Calculated results with some random noise added

alpha-quartz O2Si, germanium-vacancy pair (Ge_Si–V_O) / approximate HSE06 hybrid DFT / binding energy (positive if they attract) (Ge_Si(0) + v_O(0) → Ge_Si–v_O(0)) 1.73 eV
alpha-Al2O3 in R-3c, C on O's site next to Ti on Al's site / approximate HSE06 hybrid DFT (remark: C_O–Ti_Al(+7) may not be converged; the host may rearrange around C_O–Ti_Al(+7); C_O(+6) may not be converged) / binding energy (positive if they attract) (C_O(+6) + Ti_Al(+1) → C_O–Ti_Al(+7)) -2.05 eV